Estimated by a model fitted to DFT

surrogate HSE06 hybrid DFT gives diffusion of Zn-site La via Zn vacancies in wurtzite ZnO (q = -1) a migration barrier of 1.7 eV.
estimated r2SCAN meta-GGA predicts that diffusion of Zr-site Zn via Zr vacancies in monoclinic ZrO2 (q = -6) has a migration barrier of 2.19 eV.
ML-HSE06 hybrid DFT gives diffusion of O-site N via O vacancies in α-quartz GeO2 (q = +3) a migration barrier of 2.7 eV.
surrogate r2SCAN meta-GGA gives diffusion of Sc-site Y via Sc vacancies in bixbyite Sc2O3 (q = -3) a migration barrier of 2.84 eV.
ML-estimated r2SCAN meta-GGA predicts that Re migration by the interstitial mechanism in SiC in F-43m (3C, charge +3) has a migration barrier of 2.47 eV.